Rough figures, taken from calculations and perturbed at random.

Question: For S migration by the vacancy mechanism in Y3Al5O12 (Ia-3d, garnet, on O's site, paired with a vacancy of O, charge 0) (remark: At the highest saddle the closed shell isn't the lowest electronic state), what is the 3D migration energy E<sub>m</sub> (upper bound) in approximate r2SCAN? Answer: about 3.53 eV.
The predicted E<sub>bind</sub> (isolated defects minus complex) for neutral defects for Mg on Ga's site next to interstitial Li in zinc-blende GaAs (F-43m), using approximate HSE06, is 2.1 eV.
Here the E<sub>CBM</sub> - E(0/2-) for the W<sub>Hf</sub>-V<sub>Zr</sub> complex in ordered Hf<sub>0.5</sub>Zr<sub>0.5</sub>O<sub>2</sub> (Pc, #7, modeled as an ordered alloy) (remark: a level of W_Hf–v_Zr may be missing) is given by approximate HSE06 as 3.9 eV.
Approximate r2SCAN+rVV10 with HSE06 band edges predicts the CBM of the film relative to the substrate for P-62m CaAgP(10-10) on Pnma MoO3(100) to be 0.7 eV.
In the approximate HSE06 description of O incorporated on As or P sites at the In<sub>0.5</sub>Al<sub>0.5</sub>As/InP(001) heterojunction interface (2D concentration of 1.43×10¹⁴ atoms per cm²), the dopant energy at the interface relative to that in bulk InP is about -0.38 eV.
Approximate HSE06 E<sub>bind</sub> (isolated defects minus complex) for neutral defects for the C<sub>N</sub>-Mg<sub>B</sub> complex in h-boron nitride (P6<sub>3</sub>/mmc, #194): about 0.66 eV.
According to approximate r2SCAN, the Gibbs free energy of grain boundary segregation for a solid solution of indium in platinum at a temperature of 850 K equals -0.3 eV.
Next is Mg migration by the vacancy mechanism in Ti (P63/mmc, hcp, on Ti's site, paired with a vacancy of Ti), where approximate r2SCAN puts the vacancy–solute binding energy (positive values indicate attraction) at about 0.00 eV.
The entry for a BaSiO<sub>3</sub>(001)/AgAlTe<sub>2</sub>(110) junction records the approximate r2SCAN+rVV10 with HSE06 band edges CBM of the film relative to the substrate as about 1.12 eV.
The φ<sub>Bp</sub> for Ta<sub>3</sub>Cr deposited on a-Al<sub>2</sub>O<sub>3</sub> (remark: a learned potential made the glass; doubtful), according to approximate r2SCAN with HSE06 band edges, is about 4.42 eV.
With exchange and correlation described by approximate HSE06 + SOC, the VBM of the first layer relative to the second layer for AlP/In0.0625Ga0.9375P on GaP(001) is about -0.63 eV.
With the approximate r2SCAN+rVV10 functional, the unrelaxed separation energy per unit area for 1L WSSe (Se side down) on a TaN(110) electrode works out to about 1.00 J m⁻².
Property: E<sub>bind</sub> (isolated defects minus complex) for neutral defects; system: the As<sub>Si</sub>-C<sub>i</sub> complex in 4H-silicon carbide; approximate HSE06 value: 1.5 eV.
[approximate HSE06] The three-dimensional migration energy for gallium-vacancy-assisted migration of gallium-site boron in gallium arsenide (GaAs) (F-43m, #216, zinc-blende, triply negative) is about 2.82 eV.
In the approximate HSE06 description of the La<sub>Hf</sub>-N<sub>O</sub> complex in hafnon (hafnium silicate), the E<sub>bind</sub> (isolated defects minus complex) for La<sub>Hf</sub> (q = -1) + N<sub>O</sub> (q = -1) -> (La<sub>Hf</sub>–N<sub>O</sub>) (q = -2) is -0.75 eV.
For the E(4+/3+) - E<sub>VBM</sub> of the Hf<sub>Al</sub>-V<sub>N</sub> complex in w-aluminum nitride (remark: Hf_Al–v_N(+4) may not be converged; at or just beyond a band edge in HSE06), approximate PBE0 yields about 0.57 eV.
